ML estimates for known or invented materials:

K2AgTaSe4 [P21/c] / ML-r²SCAN+rVV10 / hole density of states mass: 2.9 m_e
Ag2Cu3F8 [No. 12] / ML-r²SCAN+U shifted to the HSE06 gap / efficiency of an ideal solar cell 0.5 μm thick by direct absorption: 1 %